Estimates, from a fitted model

For each compound: ML-estimated volume per atom [Å³]; ML-estimated bulk modulus [GPa]; ML-estimated thermal conductivity [W/(m K)]; ML-estimated Vickers hardness [GPa]; ML-estimated formation energy [eV/atom]
Na5NI2 (Fm-3m): 26.2 22.5 1.22 1.2 -0.79
Tl2MnSiTe4: 31.0 21.8 0.51 1.0 -0.33
SrV2Be2O8 (P21/c): 11.97 73 2.77 6.4 -2.83
La3SiAsO9 (P21/c): 13.87 120 2.02 6.6 -3.25
RbYF4: 16.74 48.5 2.52 1.6 -3.99
Ca2Tb7Te3: 30.0 50.0 2.00 2.2 -0.94
Ge2H16SN3O6F9 (C2/m): 9.14 25.2 1.05 1.0 -1.30
Bi2S3O9: 14.59 28.9 1.49 2.4 -1.35
Sr3V6N8O6: 13.29 77 3.66 6.2 -1.72
TlPbCl3: 28.9 23.7 0.346 0.28 -1.19
InC3PH8Cl3: 14.52 9.2 1.32 1.0 -0.30
zirconium titanium oxide Zr0.64Ti0.36O2: 11.28 163 3.79 9 -3.57
Rb2Nb2CuP2S12: 24.4 21.3 0.92 2.0 -0.86
Sr6H2IOF2: 23.1 39.7 2.12 2.3 -1.93
copper zirconium oxide CuZrO3: 11.85 113 4.22 8 -2.56
rhodium arsenide Rh2As: 14.65 197 42.3 5.6 -0.47